TiGa3 (001)/Zr3Al3C5 (0001) interface
functional: ML-r2SCAN+rVV10
d_min (film–substrate): 2.51 Å

Nb5B6 (010)/CaSc2O4 (001) interface
functional: ML-r2SCAN+rVV10
d_min (film–substrate): 2.05 Å

Fm-3m CaF2(110) on P-4m2 AlInP2(100) [zincblende (110)], fit 3
functional: ML-r2SCAN+rVV10
d_min (film–substrate): 1.79 Å

B6As (0001)/SnTe (110) interface
functional: ML-r2SCAN+rVV10
d_min (film–substrate): 2.26 Å